Machine-learning estimates, not calculations

estimated r2SCAN+rVV10 predicts that cubic BaMoO3(100) on top of rock-salt terbium arsenide (100) has a separation work of 2.5 J m⁻².
estimated r2SCAN+rVV10 predicts that silicon nitride (0001) (α-silicon nitride structure) covered by beryllium(0001) (remark: this method failed its lab check) has an ideal work of separation (W_sep) of 2.07 J m⁻².
estimated r2SCAN+rVV10 predicts that orthorhombic LaRh(010) on top of tetragonal lanthanum copper oxyselenide (102) (remark: this method failed a lab check: work of separation) has a separation work of 1.33 J m⁻².
estimated r2SCAN+rVV10 predicts that cubic HfRu(110) on top of cubic potassium hexachlorostannate (110) (remark: this method failed a lab check: work of separation) has a separation work of 1.73 J m⁻².
estimated r2SCAN+rVV10 gives rock-salt indium monotelluride (100) on top of bcc chromium(100) a separation work of 1.68 J m⁻².
estimated r2SCAN+rVV10 predicts that rhombohedral MgPdF6(01-12) on top of α-Cr2O3(01-12) has a separation work of 0.91 J m⁻².
estimated r2SCAN+rVV10 predicts that tetragonal magnesium fluoride (100) on top of cubic cesium fluoride (100) has a separation work of 0.27 J m⁻².
estimated r2SCAN+rVV10 gives monoclinic niobium pentoxide (001) on top of defect chalcopyrite zinc indium telluride (100) a separation work of 0.19 J m⁻².
estimated r2SCAN+rVV10 predicts that orthorhombic Pd2B(010) on top of rhombohedral RbDyS2(10-11) (remark: this method failed a lab check: work of separation) has a separation work of 1.02 J m⁻².
estimated r2SCAN+rVV10 gives L12 VIr3(111) on top of L12 NbIr3(100) a separation work of 5.75 J m⁻².
estimated r2SCAN+rVV10 gives orthorhombic nickel monosilicide (001) on top of A15 trichromium silicide (100) a separation work of 4.04 J m⁻².
estimated r2SCAN+rVV10 predicts that Fm-3m TiN(100) on I4/m Ti4O5(100) has a separation work of 2.28 J m⁻².
estimated r2SCAN+rVV10 gives CsCl-type PrCd(110) on top of orthorhombic AlInN2(110) [wurtzite (10-10)] (remark: this method failed a lab check: work of separation) a separation work of 2.44 J m⁻².
estimated r2SCAN+rVV10 gives hexagonal beryllium(0001) on top of rhombohedral LaCuO2(01-12) (remark: this method failed a lab check: work of separation) a separation work of 1.61 J m⁻².
estimated r2SCAN+rVV10 gives hcp erbium(10-10) on top of hexagonal SrAg5(10-10) a separation work of 2.39 J m⁻².
estimated r2SCAN+rVV10 gives hexagonal tantalum disilicide (0001) on top of cubic iron(110) a separation work of 5.04 J m⁻².
estimated r2SCAN+rVV10 gives Pmmn RuB2(110) on P-6m2 MoC(11-20) a separation work of 4.33 J m⁻².
estimated r2SCAN+rVV10 predicts that cubic FeNi3(100) on top of L12 trinickel silicide (110) has a separation work of 4.92 J m⁻².
estimated r2SCAN+rVV10 predicts that monoclinic bismuth diselenide (100) on top of orthorhombic gold(III) oxide (110) has a separation work of 1.77 J m⁻².
estimated r2SCAN+rVV10 gives CsCl-type thorium monotelluride (110) on top of rutile iridium oxide (100) a separation work of 4.37 J m⁻².
estimated r2SCAN+rVV10 predicts that Fm-3m Rb2PbCl6(111) on Fm-3m SrF2(111) has a separation work of 0.35 J m⁻².
estimated r2SCAN+rVV10 gives cubic xenon(111) on top of tetragonal copper tungsten sulfide (001) a separation work of 0.16 J m⁻².
estimated r2SCAN+rVV10 gives cubic calcium telluride (100) on top of tetragonal RuIn3(001) a separation work of 0.53 J m⁻².
estimated r2SCAN+rVV10 gives bcc tantalum(100) on top of orthorhombic Ba2ZnAs2(010) (remark: this method failed a lab check: work of separation) a separation work of 1.98 J m⁻².
estimated r2SCAN+rVV10 gives L12 trinickel silicide (111) on top of rock-salt holmium nitride (100) (remark: this method failed a lab check: work of separation) a separation work of 2.07 J m⁻².
estimated r2SCAN+rVV10 predicts that tetragonal Ca4As2O(001) on top of cubic ScNiBi(110) has a separation work of 0.92 J m⁻².
estimated r2SCAN+rVV10 gives hexagonal titanium(0001) on top of Heusler Co2FeSi(100) a separation work of 4.83 J m⁻².
estimated r2SCAN+rVV10 gives Fd-3m HfW2(111) on Pm-3m Fe4N(100) a separation work of 5.42 J m⁻².
estimated r2SCAN+rVV10 predicts that FeB-type zirconium monogermanide (001) on top of trigonal Sb2Te(0001) has a separation work of 0.92 J m⁻².
estimated r2SCAN+rVV10 predicts that Cu3Au-type PaIr3(111) on top of hexagonal tungsten disulfide (0001) (remark: this method failed a lab check: work of separation) has a separation work of 1.22 J m⁻².
estimated r2SCAN+rVV10 predicts that Pm-3m BaNbO3(100) on Pm-3m KZnF3(100) (remark: this method failed a lab check: work of separation) has a separation work of 2.23 J m⁻².
estimated r2SCAN+rVV10 gives B2 HoMg(100) on top of monoclinic zirconium triselenide (001) (remark: this method failed a lab check: work of separation) a separation work of 3.26 J m⁻².